Machine-learning estimates, not calculations

## Pm-3m NiAl(110) on Fm-3m Pt(111)
ML-estimated r2SCAN+rVV10 results
work of separation per unit area: 4.23 J/m²

## α-W(100)/CaCd2Sb2(0001) interface
ML-estimated r2SCAN+rVV10 results
remark: this method failed a lab check: work of separation
work of separation per unit area: 2.59 J/m²

## HoMg(100)/SnO(001) interface
ML-estimated r2SCAN+rVV10 results
remark: this method failed a lab check: work of separation
work of separation per unit area: 1.56 J/m²

## I41/amd Sn(110) on I4/mcm W2B(101)
ML-estimated r2SCAN+rVV10 results
work of separation per unit area: 3.05 J/m²

## YB12(100)/Gd2BiO2(001) interface
ML-estimated r2SCAN+rVV10 results
work of separation per unit area: 3.04 J/m²

## YAg(110)/V3B4(001) interface
ML-estimated r2SCAN+rVV10 results
work of separation per unit area: 3.31 J/m²

## ScPt(110)/Ta(110) interface
ML-estimated r2SCAN+rVV10 results
work of separation per unit area: 3.98 J/m²

## Bi3Se4(0001)/Cs2ZrCl6(111) interface
ML-estimated r2SCAN+rVV10 results
remark: this method failed a lab check: work of separation
work of separation per unit area: 0.22 J/m²

## ferroelectric orthorhombic HfO2(210)/CaSnF6(01-12) interface
ML-estimated r2SCAN+rVV10 results
work of separation per unit area: 0.96 J/m²

## ZrTe3(001)/KrF2(101) interface
ML-estimated r2SCAN+rVV10 results
remark: this method failed a lab check: work of separation
work of separation per unit area: 0.3 J/m²

## Cmcm Ta3N5(110) on Pcca BiGaO3(010)
ML-estimated r2SCAN+rVV10 results
work of separation per unit area: 0.79 J/m²

## MoC(11-20)/IrGe(001) interface
ML-estimated r2SCAN+rVV10 results
work of separation per unit area: 3.19 J/m²

## LaSeF(10-14)/BaSnO3(100) interface
ML-estimated r2SCAN+rVV10 results
work of separation per unit area: 1.31 J/m²

## P6/mmm NdGa2(0001) on P63/mmc AuSn(10-10)
ML-estimated r2SCAN+rVV10 results
work of separation per unit area: 2.22 J/m²

## Ru(0001)/KLaO2(0001) interface
ML-estimated r2SCAN+rVV10 results
remark: this method failed a lab check: work of separation
work of separation per unit area: 0.57 J/m²

## I4/mcm Nb5Si3(110) on I-42d AgInSe2(110)
ML-estimated r2SCAN+rVV10 results
remark: this method failed a lab check: work of separation
work of separation per unit area: 2.58 J/m²

## Pm-3n V3Sb(110) on P42/mnm RuIn3(001)
ML-estimated r2SCAN+rVV10 results
remark: this method failed a lab check: work of separation
work of separation per unit area: 3.53 J/m²

## YAg(111)/AlTi4N3(0001) interface
ML-estimated r2SCAN+rVV10 results
work of separation per unit area: 3.13 J/m²

## interface between Be(0001) and Y2Si2O7(111) (thortveitite structure)
ML-estimated r2SCAN+rVV10 results
remark: this method failed a lab check: a work of adhesion's change between two substrates
interface separation energy: 0.87 J/m²

## Ru5Si3(100)/HgF2(100) interface
ML-estimated r2SCAN+rVV10 results
remark: this method failed a lab check: work of separation
work of separation per unit area: 2.71 J/m²

## interface between Al(001) and N-terminated MoN(11−20) (δ-MoN structure)
ML-estimated r2SCAN+rVV10 results
remark: this method has passed no lab check, and failed one on pairs that react
interface separation energy: 1.97 J/m²

## CuAu(001)/Ta2C(01-11) interface
ML-estimated r2SCAN+rVV10 results
work of separation per unit area: 3.75 J/m²

## AlB2-type YSi2(11-20)/SrSn(010) interface
ML-estimated r2SCAN+rVV10 results
work of separation per unit area: 0.92 J/m²

## C2/m CoGe(100) on Pm-3m HoHg(100)
ML-estimated r2SCAN+rVV10 results
work of separation per unit area: 3.44 J/m²

## Fm-3m TiC(100) on R-3m CuGaO2(01-12)
ML-estimated r2SCAN+rVV10 results
remark: this method failed a lab check: work of separation
work of separation per unit area: 1.8 J/m²

## Cmcm LaRh(010) on Fm-3m Na2Se(111)
ML-estimated r2SCAN+rVV10 results
remark: this method failed a lab check: work of separation
work of separation per unit area: 0.58 J/m²

## Ca3SnO(110)/Ba2NF(10-14) interface
ML-estimated r2SCAN+rVV10 results
work of separation per unit area: 0.88 J/m²

## Cr3Si(100)/Ti2GaN(0001) interface
ML-estimated r2SCAN+rVV10 results
work of separation per unit area: 4.98 J/m²

## Fm-3m Ag(111) on I4/mmm Ba2SnO4(001)
ML-estimated r2SCAN+rVV10 results
remark: this method failed a lab check: work of separation
work of separation per unit area: 0.56 J/m²

## LaBi(100)/LaSb(100) interface
ML-estimated r2SCAN+rVV10 results
work of separation per unit area: 1.25 J/m²

## RuO2(100)/Pd(100) interface
ML-estimated r2SCAN+rVV10 results
work of separation per unit area: 1.92 J/m²

## Na(100)/TaS2(0001) interface
ML-estimated r2SCAN+rVV10 results
work of separation per unit area: 1.46 J/m²